Rough figures, taken from calculations and perturbed at random

alpha-Al2O3 (R-3c), Ca_Al-Zr_Al pair
functional: approximate HSE06
transition level below conduction band (-1/-2): -0.02 eV

hexagonal La2O3 (P-3m1), F_O-Zr_La pair
functional: approximate HSE06
remark: a level of F_O–Zr_La(-2) may be missing
charge transition level (-1/-2) below the conduction band minimum: 0.35 eV